Surrogate-model predictions

film of antifluorite Li2O (111) on orthorhombic AgCuS (100)
functional: ML-predicted r²SCAN+rVV10
work per unit area to separate the interface into two free surfaces: 0.32 J m-2